Machine-learning estimates, not calculations

We ran estimated HSE06 on Al on the Ca site next to a Ge_Ca substitution in CaF2 (Fm-3m) (remark: shallow levels aren't counted) and found that its +3/+1 level, VBM-referenced is 4.48 eV.

When the Mo_C-Cl_i complex in 4H-SiC (P63mc) is calculated with ML-predicted HSE06 (remark: shallow levels aren't counted), the +3/+2 thermodynamic level (from VBM) is 0.92 eV.